Estimated by a model fitted to DFT

{"compound": "NiSi2 (111) grown on NaNO3 (0001)", "method": "estimated r2SCAN+rVV10", "remark": "this method failed a lab check: work of separation", "work of separation [J/m²]": 1.14}
{"compound": "Ga (001) grown on BaMg2P2 (0001)", "method": "estimated r2SCAN+rVV10", "remark": "this method failed a lab check: work of separation", "work of separation [J/m²]": 1.27}
{"compound": "Ag2GeS3 (100) grown on ScPtSb (110)", "method": "estimated r2SCAN+rVV10", "work of separation [J/m²]": 1.15}
{"compound": "Bi (0001) grown on SrSn (010)", "method": "estimated r2SCAN+rVV10", "work of separation [J/m²]": 0.62}
{"compound": "UO3 (100) grown on ZnGa2Te4 (100)", "method": "estimated r2SCAN+rVV10", "work of separation [J/m²]": 0.45}
{"compound": "Hf3Ge (100) grown on Cu2ZnGeSe4 (001)", "method": "estimated r2SCAN+rVV10", "remark": "this method failed a lab check: work of separation", "work of separation [J/m²]": 2.66}
{"compound": "Immm Nb3B4(001) on Ibam V6Si5(011)", "method": "estimated r2SCAN+rVV10", "work of separation [J/m²]": 4.38}
{"compound": "Co2FeSi (100) grown on PdF4 (100)", "method": "estimated r2SCAN+rVV10", "remark": "this method failed a lab check: work of separation", "work of separation [J/m²]": 4.62}
{"compound": "R-3c LaCuO3(01-12) on Pmc21 AlInN2(010) [wurtzite (10-10)]", "method": "estimated r2SCAN+rVV10", "remark": "this method failed a lab check: work of separation", "work of separation [J/m²]": 1.95}
{"compound": "Pnma PdSi(011) on R-3m LiCoO2(10-14)", "method": "estimated r2SCAN+rVV10", "remark": "this method failed a lab check: work of separation", "work of separation [J/m²]": 1.97}
{"compound": "MgBr2 (0001) grown on AgInO2 (11-20)", "method": "estimated r2SCAN+rVV10", "work of separation [J/m²]": 0.32}
{"compound": "bcc W (100) grown on ThGe (100)", "method": "estimated r2SCAN+rVV10", "work of separation [J/m²]": 4.58}
{"compound": "FeRh (100) grown on ThRh3 (100)", "method": "estimated r2SCAN+rVV10", "work of separation [J/m²]": 6.81}
{"compound": "InSe (0001) [P63/mmc] grown on LaOS (110)", "method": "estimated r2SCAN+rVV10", "work of separation [J/m²]": 0.38}
{"compound": "Nd2O3 (0001) grown on Li2S (111)", "method": "estimated r2SCAN+rVV10", "work of separation [J/m²]": 1.37}
{"compound": "P-3m1 SrMg2Sb2(0001) on R-3m TlBiTe2(0001)", "method": "estimated r2SCAN+rVV10", "work of separation [J/m²]": 0.57}
{"compound": "Sr2SnS4 (010) grown on InP (110)", "method": "estimated r2SCAN+rVV10", "work of separation [J/m²]": 0.66}
{"compound": "Cr3C (001) grown on HfSi2 (010)", "method": "estimated r2SCAN+rVV10", "work of separation [J/m²]": 5.2}
{"compound": "P-421c Pd4S(110) on P-3m1 SrMg2Sb2(10-11)", "method": "estimated r2SCAN+rVV10", "remark": "this method failed a lab check: work of separation", "work of separation [J/m²]": 2.09}
{"compound": "ScTe (10-10) grown on FeCo (110)", "method": "estimated r2SCAN+rVV10", "work of separation [J/m²]": 1.47}
{"compound": "ZnO (10-10) grown on ZnSiN2 (010)", "method": "estimated r2SCAN+rVV10", "work of separation [J/m²]": 1.97}
{"compound": "Fe4N (111) grown on Mg3Sb2 (0001)", "method": "estimated r2SCAN+rVV10", "remark": "this method failed a lab check: work of separation", "work of separation [J/m²]": 1.92}
{"compound": "Ac (110) grown on AlGaAs2 (100) [zincblende (110)]", "method": "estimated r2SCAN+rVV10", "remark": "this method failed a lab check: work of separation", "work of separation [J/m²]": 1.95}
{"compound": "Cs (111) grown on WC (10-11)", "method": "estimated r2SCAN+rVV10", "work of separation [J/m²]": 0.76}